Predictions of a model fitted to DFT for known or invented materials (not simulated directly):

[ML-r2SCAN+rVV10 shifted to the HSE06 gap] C8H7FO2 (P2_1/c): onset of direct absorption at 1 per μm = 4.1 eV
[ML-r2SCAN] BaLa3Os2Ge (P4/nmm): cohesive energy = 5.2 eV/atom